Estimated by a model fitted to DFT

- manganese aluminum (001)/trigonal germanium dioxide (10$\bar{1}$0): ML-r2SCAN+rVV10 (remark: this method failed a lab check: work of separation) work of separation 2.98 J m⁻²
- titanium ditelluride (0001)/zinc metagermanate (0001): ML-r2SCAN+rVV10 (remark: this method failed a lab check: work of separation) work of separation 0.41 J m⁻²
- niobium tetratelluride (100)/vanadium monoboride (010): ML-r2SCAN+rVV10 work of separation 2.34 J m⁻²
- ditantalum nitride (11$\bar{2}$$\bar{1}$)/gallium germanium telluride (0001): ML-r2SCAN+rVV10 (remark: this method failed a lab check: work of separation) work of separation 1.05 J m⁻²
- zinc(0001)–Ca-terminated orthorhombic perovskite-structured calcium stannate (010) interface: ML-r2SCAN+rVV10 (remark: this method failed a lab check: a work of adhesion's change between two substrates) work of separation 0.85 J m⁻²
- zirconium monosilicide (010)/silver(100): ML-r2SCAN+rVV10 work of separation 2.2 J m⁻²
- indium nitride (0001)B/tetragonal zirconia(101): ML-r2SCAN+rVV10 work of separation 2.62 J m⁻²
- zinc rhodium oxide (100)/arsenic pentoxide (100): ML-r2SCAN+rVV10 work of separation 2.04 J m⁻²
- Pmmn Ag3Sn(100) on Pm-3m Ti3AlC(111): ML-r2SCAN+rVV10 work of separation 2.9 J m⁻²
- rhodium(111)–orthorhombic perovskite-structured sodium tantalate (010) interface: ML-r2SCAN+rVV10 (remark: this method failed a lab check: a work of adhesion's change between two substrates) work of separation 0.8 J m⁻²
- BaNb$_{4}$O$_{6}$(100)/YbHg(100): ML-r2SCAN+rVV10 work of separation 2.06 J m⁻²
- ZrRu(110)/nickel disilicide (111): ML-r2SCAN+rVV10 work of separation 3.77 J m⁻²